ML estimates for known or invented materials (not first-principles results).

| crystal | functional | remark | unrelaxed work of separation [J/m2] |
|---|---|---|---|
| crystalline NbTaC2 on amorphous HfSiO4 | ML-r2SCAN | a learned potential made the glass | 1.18 |
| Sr3Fe on amorphous Al2O3 with 7 O/nm² between them | ML-r2SCAN | a learned potential made the glass | 2.27 |
| Sb3Sr/amorphous HfO2 | ML-r2SCAN | a learned potential made the glass | 1.36 |
| crystalline Ir3Al on amorphous Al2O3 with 4.5 O/nm² between them | ML-r2SCAN | a learned potential made the glass | 2.39 |
| V3Ru/amorphous Al2O3 | ML-r2SCAN | a learned potential made the glass | 2.69 |
| crystalline HfAlC2/amorphous Al2O3, interfacial oxygen 7 nm⁻² | ML-r2SCAN | a learned potential made the glass | 1.95 |
| Mo3Ru/amorphous Al2O3, interfacial oxygen 4.5 nm⁻² | ML-r2SCAN | a learned potential made the glass | 2.23 |
| CuMg on amorphous Al2O3 | ML-r2SCAN | a learned potential made the glass | 1.68 |
| crystalline W3Al/amorphous Al2O3, interfacial oxygen 4.5 nm⁻² | ML-r2SCAN | a learned potential made the glass | 2.14 |
| Lu3Fe/amorphous Al2O3, interfacial oxygen 7 nm⁻² | ML-r2SCAN | a learned potential made the glass | 3.11 |
| Ti3Sr/amorphous Al2O3, interfacial oxygen 2 nm⁻² | ML-r2SCAN | a learned potential made the glass | 2.81 |
| La3Cd/amorphous HfSiO4 | ML-r2SCAN | a learned potential made the glass | 2.58 |